Estimates for ideal, clean interfaces

formula  method  remark  interfacial work of separation [J/m²]
P63/mcm Ti5Si3(10-10) on P63/mmc Ta3AlC2(0001)  surrogate r2SCAN+rVV10  -  4.92
cubic ZnAl2S4 (110) on tetragonal Ga2AsP (100) [zincblende (110)]  surrogate r2SCAN+rVV10  -  0.65
tetragonal SnO (001) on cubic CsPbCl3 (100)  surrogate r2SCAN+rVV10  -  0.31
P4/nmm LaOBr(001) on R-3c InF3(11-20)  surrogate r2SCAN+rVV10  -  0.79
I41/amd HfSiO4(110) on F-43m InAs(100)  surrogate r2SCAN+rVV10  -  0.52
cubic V3Si (111) on hexagonal MoP (10-11)  surrogate r2SCAN+rVV10  -  4.13
hexagonal YGa2 (10-11) on monoclinic Nb6C5 (110)  surrogate r2SCAN+rVV10  -  2.59
tetragonal GeO2 (101) on hexagonal Na3As (0001)  surrogate r2SCAN+rVV10  -  1.07
cubic ScRh3 (100) on tetragonal CuAl2 (211)  surrogate r2SCAN+rVV10  -  5.03
cubic Ti3InN (111) on hexagonal Tc (0001)  surrogate r2SCAN+rVV10  -  4.7
cubic ThN (100) on cubic NbC (100)  surrogate r2SCAN+rVV10  -  2.19
cubic ScSe (100) on rhombohedral LiPb (01-12)  surrogate r2SCAN+rVV10  -  0.57
K(110) on Mg-ended KMgF3(001) (cubic perovskite structure)  surrogate r2SCAN+rVV10  this method failed a lab check: a work of adhesion's change between two substrates  0.32
Cmce CoGe2(110) on Cmcm CrB(111)  surrogate r2SCAN+rVV10  -  3.34
cubic KCl (100) on cubic NaBr (100)  surrogate r2SCAN+rVV10  -  0.18
cubic Sr3BiN (110) on cubic MnS (100)  surrogate r2SCAN+rVV10  -  0.75